Surrogate-model predictions

Formula; Theory; Remark; Work of separation W_sep [J/m2]
cubic FeSi(110) on tetragonal MnO₂(110); ML-r²SCAN+rVV10; -; 2.21
Pnma TiSi(001) on I-42d CuGaS2(101); ML-r²SCAN+rVV10; this method failed a lab check: work of separation; 1.28
Sb(0001)/Si-terminated Mo₃Si(110); ML-r²SCAN+rVV10; this method has passed no lab check, and failed one on pairs that react; 1.14
trigonal V₆C₅(0001) on cubic ScS(100); ML-r²SCAN+rVV10; -; 2.03
orthorhombic CaH₂(011) on tetragonal CaHBr(001); ML-r²SCAN+rVV10; -; 0.25
P4/nmm SrHCl(001) on F-43m CuBr(100); ML-r²SCAN+rVV10; -; 0.4
hexagonal Hf(0001) on orthorhombic SrSnO₃(001); ML-r²SCAN+rVV10; this method failed a lab check: work of separation; 4.61
P63/mcm Hf5Ge3(0001) on R-3m Ba2PCl(01-12); ML-r²SCAN+rVV10; this method failed a lab check: work of separation; 1.21
tetragonal Co₂B(101) on monoclinic ZnV₂O₆(001); ML-r²SCAN+rVV10; this method failed a lab check: work of separation; 1.47
cubic Al(100) on cubic Pd₁₃Te₃(100); ML-r²SCAN+rVV10; -; 3.92
Cmcm BaPd(010) on Pm-3m FeCo(110); ML-r²SCAN+rVV10; -; 1.68
hexagonal Ta₂AlC(0001) on tetragonal Ba₂TiSi₂O₈(110); ML-r²SCAN+rVV10; this method failed a lab check: work of separation; 2.35
hexagonal NbGe₂(0001) on hexagonal Zr₃Al₃C₅(0001); ML-r²SCAN+rVV10; -; 2.66
W(110)/WO₃(001); ML-r²SCAN+rVV10; this method failed a lab check: a work of adhesion's change between two substrates; 1.65
P6422 TaSi2(10-10) on Pm-3m ScF3(110); ML-r²SCAN+rVV10; this method failed a lab check: work of separation; 1.06
tetragonal Mn₂Au(001) on hexagonal Tm(101̄1); ML-r²SCAN+rVV10; -; 3.02